A fitted model's guesses (not calculations)

We ran ML-HSE06 + spin-orbit coupling on the interface of In0.375Ga0.625P0.125Sb0.875 with Zn0.5625Cd0.3125Mg0.125S0.625Se0.375 on InP(001) (remark: this method failed a lab check) and found that its CBO (Zn0.5625Cd0.3125Mg0.125S0.625Se0.375 relative to In0.375Ga0.625P0.125Sb0.875) is -0.16 eV. We ran ML-r2SCAN on BePdS2 (space group P-4m2) and found that its modulus of rigidity (G) is 35.3 GPa. We ran ML-r2SCAN+U on MgWO4 (space group P2/c) and found that its ε∞ is 4.13. We ran ML-r2SCAN on a neutral Nb monovacancy in GeNbO4 (space group C2/m) (Nb-rich) and found that its E_form is 5.07 eV. When Cs2LaAcO4 (space group P2/m) is calculated with ML-r2SCAN, the conduction-band effective mass is 0.56 mₑ. We ran an ML model of a learned potential on a-Ga24Ge30Se46 (at.%) and found that its ρ is 4.72 g/cm³. We ran ML-r2SCAN with HSE06 band edges on a Zn monovacancy in Zn2P2O7 (space group C2/c) (in the growth that favours it most) (remark: further charges may be stable) and found that its formation energy ΔEf with the Fermi level at the center of the bandgap is 0.99 eV. When a-(Ta2O5)0.538(HfO2)0.319(Al2O3)0.143 is calculated with ML-r2SCAN+rVV10 (remark: a learned potential made the glass), the tensile modulus is 104 GPa. When La2Mg3N4 (space group P21) is calculated with ML-r2SCAN, the predicted electronic band gap is 1.80 eV. We ran an ML model of a dielectric-dependent hybrid + spin-orbit coupling on the interface of PbTiO3 with Sr0.5Pb0.5TiO3 on LaGaO3(001) (remark: this method failed a lab check) and found that its CBO (Sr0.5Pb0.5TiO3 relative to PbTiO3) is 0.10 eV. We ran ML-r2SCAN on Y4AgPt (space group F-43m) and found that its plasma frequency is 1.34 eV. When the AlN (0001)–ZrCu5 interface is calculated with ML-r2SCAN with HSE06 band edges (remark: this method failed a lab check), the electron injection barrier is 2.75 eV. We ran ML-r2SCAN+rVV10 on SrCeBr6 (space group C2/c) and found that its conduction-band effective mass is 48 mₑ. We ran ML-r2SCAN on BaTiIrO6 (space group P312) and found that its ε∞ is 5.99. When GaAlTe3 (space group Cc) is calculated with ML-r2SCAN, the static dielectric constant ε0 is 11.5. We ran ML-r2SCAN on Li3AsSe3 (space group R3c) and found that its effective hole mass is 1.47 mₑ. We ran ML-r2SCAN on Sr3CoSe3O (space group R3m) and found that its r2SCAN high-frequency relative permittivity is 5.38. We ran ML-r2SCAN+rVV10 on a-(TeO2)0.663(HfO2)0.301(Ta2O5)0.036 (remark: a learned potential made the glass) and found that its energy of formation is -1.98 eV/atom. We ran ML-HSE06 on Nb on Zr's site in Ga4ZrO8 (space group C2/m) (remark: further charges may be stable) and found that its trap level Et − Ev (+/0) is 3.52 eV. When Ca24V15SbO64 (space group R3m) is calculated with ML-HSE06, the predicted electronic band gap is 5.19 eV. When V4ZnGeN2 (10-11) (space group P-6m2) is calculated with ML-r2SCAN, the DFT-r2SCAN adsorption energy of atomic oxygen is -1.93 eV. When amorphous As87Sn13 oxide is calculated with ML-r2SCAN+rVV10 (remark: a learned potential made the glass), the energy of formation is -1.50 eV/atom. When a-Si0.59Al0.28Hf0.13O0.572N0.858 is calculated with ML-r2SCAN with HSE06's shift (remark: a learned potential made the glass; this method failed a lab check), the predicted band gap energy by the Tauc method is 4.14 eV. We ran ML-r2SCAN+rVV10 on monolayer TiS3 on 1T-TaSe2 and found that its ideal work of separation (unrelaxed) is 0.30 J m⁻².